Task: estimate the ML-r2SCAN with hybrid band edges result for amorphous In2Si2O7 on monolayer MoTe2 (remark: a learned potential made the glass; this method failed a lab check).
Answer: conduction-edge offset (barrier for electrons) -0.1 eV

Task: estimate the ML-r2SCAN meta-GGA result for trigonal In5Mo6O19 in No. 150.
Answer: predicted bandgap energy 0.0 eV